Neural-network predictions (not calculations):

crystal, theory, remark, result
a-Si26.7Y5.6Al5.3O48.1N14.4, ML-r2SCAN, a learned potential made the glass, static dielectric constant 8
Ru (0001) in contact with Ta2C (01−11), ML-r²SCAN+rVV10, this method failed a lab check, work of separation W_sep 4.8 J/m^2